Estimates, from a fitted model

ML-estimated melting temperature of Sr3Mg3Ta2W14 is 2300 K at RT.

The room-temperature ML-estimated bandgap of Cd3C2 (Ia-3) comes to 1.34 eV.